These calculated values have been blurred a little, so none is exact

| compound | space group | system | theory | remark | result |
|---|---|---|---|---|---|
| silicon | - | Al_Si-Fe_i complex | approximate HSE06 | - | binding energy for E_F pinned at mid-gap 0.66 eV |
| α-quartz GeO2 | - | O vacancy and the Ge monovacancy on neighbouring sites | approximate HSE06 | the host may rearrange around v_Ge–v_O(0); v_Ge–v_O(0) may not be converged; v_Ge–v_O can rearrange into a lower defect; v_Ge can rearrange into a lower defect | binding energy, neutral complex from neutral partners 4.31 eV |
| HfZrO4 | Pc | V_O-V_O pair, an ordered alloy | approximate HSE06 | - | complex binding energy for total charge +1 0.02 eV |
| germanium | - | single As atom replacing Ge paired with In on the Ge sublattice at nearest-neighbour distance | approximate HSE06 | - | binding energy when E_F lies at the valence band's top 0.72 eV |
| zinc-blende BAs | - | Si on As's site next to a vacancy of B | approximate HSE06 | - | neutral complex dissociation energy 0.74 eV |
| alpha-GaN | - | Li-on-Ga substitution in the first coordination shell of a single As atom replacing N | approximate HSE06 | As_N–Li_Ga(+2) can rearrange into a lower defect; As_N–Li_Ga(+2) has rearranged away from the named sites; As_N–Li_Ga can rearrange into a lower defect | binding energy associated with As_N(+1) + Li_Ga(+1) → As_N–Li_Ga(+2) 3.38 eV |
| β-Si3N4 | - | one Mg atom in place of a host Si atom paired with a single H interstitial at nearest-neighbour distance | approximate HSE06 | - | binding energy with the Fermi level at mid-gap 1.83 eV |
| monoclinic HfO2 | P21/c | Lu on Hf's site next to S on O's site | approximate HSE06 | the host may rearrange around Lu_Hf–S_O(+5); Lu_Hf–S_O(+5) may not be converged; the host may rearrange around S_O(+6); S_O(+6) may not be converged; a level of Lu_Hf–S_O may be missing | fixed-charge binding energy for Lu_Hf(-1) + S_O(+6) → Lu_Hf–S_O(+5) 1.57 eV |
| monoclinic ZrO2 | P21/c | Ca on Zr's site next to a vacancy of O | approximate HSE06 | - | binding energy (Fermi level at mid-gap) 1.25 eV |
| rhombohedral LaAlO3 | - | extra H atom between lattice sites next to a vacancy on the La sublattice | approximate HSE06 | - | binding energy (positive if they attract) (v_La(-3) + H_i(+1) → v_La–H_i(-2)) 1.94 eV |
| InGaZnO4 | P2/m | Sn_In substitution beside lithium at a zinc site, an ordered alloy | approximate HSE06 | - | binding energy for E_F pinned at the conduction band's bottom 0.34 eV |
| 4H-SiC | P63mc | As_Si-O_i pair | approximate HSE06 | - | E_B (neutral) 0.44 eV |
| bulk hexagonal BN | - | Be on B's site next to a vacancy of B | approximate HSE06 | Be_B–v_B(-3) may not be converged; Be_B–v_B can rearrange into a lower defect; v_B can rearrange into a lower defect | binding energy (positive if they attract) (Be_B(-1) + v_B(-2) → Be_B–v_B(-3)) -0.62 eV |
| Cu2O | Pn-3m | Cl_O-Zn_Cu complex | approximate HSE06 | Cl_O–Zn_Cu(+2) is lower with its parts further apart | binding energy (positive if they attract) (Cl_O(+1) + Zn_Cu(+1) → Cl_O–Zn_Cu(+2)) -1.1 eV |
| tetragonal SrTiO3 | - | Al substituting for Ti next to F on the O site | approximate HSE06 | sensitive to the host's soft mode; the perfect host can distort, which the reference lacks | pair binding energy (Al_Ti(-1) + F_O(+1) → Al_Ti–F_O(0)) 0.27 eV |
| zinc-blende GaAs | F-43m | As on Ga's site next to Mg on Ga's site | approximate HSE06 | - | binding energy for all-neutral constituents 1.59 eV |